CuAu-I-type MnPt (001)/orthorhombic Na$_{2}$PtO$_{2}$ (010)
functional: ML-r2SCAN+rVV10 with HSE06 band edges
remark: this method failed a lab check
electron barrier: 1.57 eV

orthorhombic NiGe (001)/Cu$_{3}$PTe$_{4}$ (110) (Pmn2$_{1}$)
functional: ML-r2SCAN+rVV10 with HSE06 band edges
remark: this method failed a lab check
electron barrier: 0.27 eV

hexagonal Ti$_{3}$Se$_{4}$ (10$\bar{1}$0)/orthorhombic KCuO$_{2}$ (010)
functional: ML-r2SCAN+rVV10 with HSE06 band edges
remark: this method failed a lab check
electron barrier: 0.54 eV

hexagonal TaB$_{2}$ (10$\bar{1}$2)/orthorhombic Ag$_{2}$GeS$_{3}$ (110)
functional: ML-r2SCAN+rVV10 with HSE06 band edges
remark: this method failed a lab check
electron barrier: 0.51 eV

face-centered cubic Au (111)/orthorhombic Sc$_{2}$Te$_{3}$ (001)
functional: ML-r2SCAN+rVV10 with HSE06 band edges
remark: this method failed a lab check
electron barrier: 0.24 eV

Fm-3m NbN(100) on Pm-3m Ca3BiN(110)
functional: ML-r2SCAN+rVV10 with HSE06 band edges
remark: this method failed a lab check
electron barrier: 0.91 eV

tetragonal TiAl (001)/orthorhombic GeSe (100)
functional: ML-r2SCAN+rVV10 with HSE06 band edges
remark: this method failed a lab check
electron barrier: 0.19 eV

tetragonal NbP (101)/tetragonal BaHfN$_{2}$ (001)
functional: ML-r2SCAN+rVV10 with HSE06 band edges
remark: this method failed a lab check
electron barrier: 0.99 eV

C2/m CuAl(10-1) on P-31m InSiTe3(0001)
functional: ML-r2SCAN+rVV10 with HSE06 band edges
remark: this method failed a lab check
electron barrier: 0.05 eV

TaN (10$\bar{1}$1) (P$\bar{6}$m2)/rhombohedral Ga$_{2}$O$_{3}$ (0001)
functional: ML-r2SCAN+rVV10 with HSE06 band edges
remark: this method failed a lab check
electron barrier: 0.24 eV

Pm-3m TiTc(110) on R3c LiNbO3(11-20)
functional: ML-r2SCAN+rVV10 with HSE06 band edges
remark: this method failed a lab check
electron barrier: 0.82 eV

tetragonal Zr$_{3}$Te (101)/hexagonal BeO (11$\bar{2}$0)
functional: ML-r2SCAN+rVV10 with HSE06 band edges
remark: this method failed a lab check
electron barrier: 4.31 eV

P3121 IrGe4(0001) on Ama2 Sr2GeSe4(010), fit 2
functional: ML-r2SCAN+rVV10 with HSE06 band edges
remark: this method failed a lab check
electron barrier: 0.89 eV

D8m W$_{5}$Si$_{3}$ (110)/monoclinic Sb$_{2}$AsS$_{2}$ (20$\bar{1}$)
functional: ML-r2SCAN+rVV10 with HSE06 band edges
remark: this method failed a lab check
electron barrier: 0.42 eV

face-centered cubic Al (100)/wurtz-stannite AgCd$_{2}$GaS$_{4}$ (100), coincidence cell 2
functional: ML-r2SCAN+rVV10 with HSE06 band edges
remark: this method failed a lab check
electron barrier: 0.31 eV

MgCu2-type ZrW$_{2}$ (100)/tetragonal Zn$_{3}$P$_{2}$ (001)
functional: ML-r2SCAN+rVV10 with HSE06 band edges
remark: this method failed a lab check
electron barrier: 0.76 eV

Im-3m V(110) on I4/m XeIF7(001)
functional: ML-r2SCAN+rVV10 with HSE06 band edges
remark: this method failed a lab check
electron barrier: 1.43 eV

cubic Ni$_{3}$Ge (110)/orthorhombic GeS (100)
functional: ML-r2SCAN+rVV10 with HSE06 band edges
remark: this method failed a lab check
electron barrier: 0.74 eV

P63/mmc Zr2InN(0001) on P-3m1 Nd2O2Se(0001)
functional: ML-r2SCAN+rVV10 with HSE06 band edges
remark: this method failed a lab check; 4f levels left out
electron barrier: 0.43 eV

H-phase Ti$_{2}$AlN (0001)/tetragonal AgInSe$_{2}$ (103)
functional: ML-r2SCAN+rVV10 with HSE06 band edges
remark: this method failed a lab check
electron barrier: -0.08 eV

I4/mmm In(101) on P-4m2 InGaSb2(100) [zincblende (110)]
functional: ML-r2SCAN+rVV10 with HSE06 band edges
remark: this method failed a lab check
electron barrier: 0.07 eV

cubic TiW (110) [bcc (110)]/tetragonal Cu$_{2}$S (101)
functional: ML-r2SCAN+rVV10 with HSE06 band edges
remark: this method failed a lab check
electron barrier: 0.62 eV

body-centered tetragonal Pa (110)/monoclinic Cu$_{2}$SiS$_{3}$ (010)
functional: ML-r2SCAN+rVV10 with HSE06 band edges
remark: this method failed a lab check
electron barrier: 1.14 eV

P-6m2 WC(10-10) on P4/nmm BaHfN2(001)
functional: ML-r2SCAN+rVV10 with HSE06 band edges
remark: this method failed a lab check
electron barrier: 1.75 eV